Output of a DFT surrogate (not simulated directly).

When orthorhombic Ba2InZrS5 (Cmc21) is calculated with ML-r2SCAN+rVV10, the incompressibility is 49 GPa.

When cubic TiCuAuAl (F-43m) is calculated with ML-r2SCAN, the incompressibility is 156 GPa.